Compound  Space group  Method  Magnon bandwidth [meV]
trigonal strontium rhodium vanadium oxide SrRhV$_2$O$_8$  P$\bar{3}$m1, trigonal  ML-DFT (r2SCAN)  163